# A fitted model's guesses

ML-r2SCAN+rVV10 with HSE06 band edges predicts that Sc2S3(001) contacted by Ag(100) (remark: this method failed a lab check) has an n-SBH of 0.26 eV.

ML-r2SCAN on a learned potential's paths gives interstitial O diffusion in NaVO3 (C2/c, no. 15) (path: the easiest) a migration energy ΔEm of 0.74 eV.

an ML model of a dielectric-dependent hybrid with spin–orbit coupling predicts that the β-Ga1.75Al0.25O3–β-Ga2O3 heterointerface (substrate: β-Al1.5In0.25Ga0.25O3(010)) (remark: this method failed a lab check) has a valence band offset Ev(β-Al0.25Ga1.75O3) − Ev(β-Ga2O3) of 0.03 eV.

ML-DFT-r2SCAN predicts that Dy(TeO3)F (P2_1/c, no. 14) has a static εr of 12.4.

ML-r2SCAN+rVV10 with HSE06 band edges gives Be(0001) on Na2O(111) an n-SBH of 2.77 eV.

ML-r2SCAN+U and PBEsol+U predicts that Fe7O2F14 (P-1) has a static εr of 9.8.

ML-r2SCAN+rVV10 predicts that Ge38B20Se42 glass (remark: a learned potential made the glass) has a formation energy of -0.09 eV per atom.

ML-r2SCAN+rVV10 gives the Ge(110)/ZnAl2Te4(100) interface (remark: this method failed a lab check) a work of separation of 0.72 J/m2.

ML-r2SCAN+rVV10 predicts that Si38Ge13Se49 glass (remark: a learned potential made the glass) has a Young's modulus of 30.9 GPa.

ML-DFT-r2SCAN predicts that ordered Zr0.5Ti0.5Au3 (C2/m, no. 12) has a bulk modulus B0 of 155 GPa.

ML-r2SCAN+rVV10 gives HgTe2 (Pnnm, no. 58) a bulk modulus B0 of 29.4 GPa.

ML-r2SCAN+rVV10 gives monolayer WSe2/Sb(01-12) an unrelaxed interfacial cleavage energy of 0.35 J/m2.

ML-r2SCAN+rVV10 with HSE06 band edges predicts that the TlBr(110)/LaOF(100) heterojunction has a valence band offset Ev(TlBr) − Ev(LaOF) of 1.38 eV.

ML-DFT-r2SCAN predicts that amorphous SiO2/HfO2 with an oxide layer of 50% Dy and 50% Po (remark: a learned potential made the glass; this method failed a lab check; the HfO2 is largely crystalline) has a threshold voltage shift ΔVth of -0.721 V.

ML-r2SCAN+rVV10 with HSE06 band edges gives the Fe2O3(0001)/rhombohedral Al2O3(01-12) heterojunction, lattice match 2 a valence band offset Ev(Fe2O3) − Ev(Al2O3) of 0.82 eV.

ML-DFT-HSE06 predicts that B3(PO4)2(OH)2 (P21/c) has an optical dielectric constant of 2.39.

ML-r2SCAN+rVV10 predicts that monolayer BiOBr/RhTe2 has an unrelaxed interfacial cleavage energy of 0.23 J/m2.

ML-DFT-r2SCAN predicts that crystalline Ti3ZrN4 on amorphous ZrO2 with 2 O/nm² between them (remark: a learned potential made the glass) has a work of separation with slabs frozen at the interface geometry of 3.68 J/m2.

ML-DFT-r2SCAN gives Y6CuS5 (R-3, no. 148) a predicted band gap Eg of 0.00 eV.

ML-r2SCAN with HSE06 band edges predicts that antisite Zn on the Ge sublattice in SrZnGe2O6 (C2/c, no. 15) (at the chemical potential limit most favorable to the defect) (remark: further charges may be stable) has a formation energy (EF = Eg/2) of 2.37 eV.

ML-r2SCAN+rVV10 predicts that the Na(110)/Sr2Sn(001) interface (remark: this method failed a lab check) has a work of separation of 0.60 J/m2.

ML-r2SCAN+rVV10 predicts that Mg4HgS5 (R-3m) has a hole effective mass mh* of 0.99 m_e.

ML-r2SCAN with HSE06 band edges predicts that interstitial N in AlN (P42/mnm) (remark: further charges may be stable) has a (0/-) charge transition level above the VBM of 2.51 eV.

ML-RPBE predicts that the (331) surface of RbKU2O6 (Fm-3m, no. 225) has an Ead of H using RPBE of -0.21 eV.

ML-r2SCAN+rVV10 with HSE06 band edges gives Au(001) on Ta3N5(011) an n-SBH of 0.29 eV.

ML-DFT-r2SCAN predicts that the (201) surface of Ti6IrIn (Pm-3, no. 200) has an electron work function of 3.95 eV.

ML-DFT-r2SCAN predicts that the (100) surface of UCrC2 (Pnma) has an electron work function of 3.65 eV.

ML-DFT-r2SCAN gives LaYScAlO6 (P4_2/n, no. 86) (remark: without LO-TO splitting) a top zone-centre optical mode of 731 cm⁻¹.

ML-DFT-r2SCAN gives Sm2FePd3 (R-3m, no. 166) a shear modulus of elasticity of 40.5 GPa.

ML-DFT-r2SCAN predicts that amorphous Al78Si14Sc8 oxide (remark: a learned potential made the glass) has a formation energy of -3.14 eV per atom.

ML-DFT-r2SCAN gives the largely disordered Ni3Zr/ZrO2 interface (remark: a learned potential made the glass; this method failed a lab check) a gate electrode EWF of 3.81 eV.

ML-DFT-r2SCAN gives the Cd3Zr/Al2O3 interface (remark: a learned potential made the glass; this method failed a lab check) a gate electrode EWF of 3.73 eV.